Properties predicted by machine learning for materials that may not exist (not first-principles results)

We ran ML-r²SCAN on Sr5Sc2Ta2O14 (Imm2) and found that its estimated band gap is 1.32 eV. We ran ML-r²SCAN+rVV10 on tribarium dinitride (C2/m) and found that its estimated band gap is 0.36 eV. We ran ML-r²SCAN on CNiPtCu (I422) and found that its estimated band gap is 0.00 eV. When TmAlIr2S6 (P21/m) is calculated with ML-r²SCAN (remark: 4f levels left out), the estimated band gap is 1.28 eV. When Ca3Pt2Ga2 (Pbcm) is calculated with ML-r²SCAN, the estimated band gap is 0.00 eV. We ran ML-r²SCAN on SrPd6In6 (Immm) and found that its estimated band gap is 0.00 eV. We ran ML-r²SCAN+U on Rb2Tl6Mo15O49 (P1) and found that its estimated band gap is 2.73 eV. When Pt4Si (I4/m) is calculated with ML-r²SCAN, the estimated band gap is 0.00 eV. We ran ML-r²SCAN on Cs4B9S9 (P-1) and found that its estimated band gap is 3.48 eV. We ran ML-r²SCAN on Ni3Zn2Cu (P4/mmm) and found that its estimated band gap is 0.00 eV. When C7H7NO2 (P2_1) is calculated with ML-r²SCAN+rVV10, the estimated band gap is 3.33 eV. When MgZr6VCu6Rh (P-6m2) is calculated with ML-r²SCAN, the estimated band gap is 0.00 eV. When CaY6NiPb2Br16 (P1) is calculated with ML-r²SCAN+rVV10, the estimated band gap is 0.77 eV. We ran ML-r²SCAN on Zr5Sc7TiIr (Pm-3m) and found that its estimated band gap is 0.00 eV. We ran ML-r²SCAN on Bi2Mg4O9 (P-3c1) and found that its estimated band gap is 1.84 eV. When Sc11MnZn9Ni12Pt6 (P4/m) is calculated with ML-r²SCAN, the estimated band gap is 0.00 eV.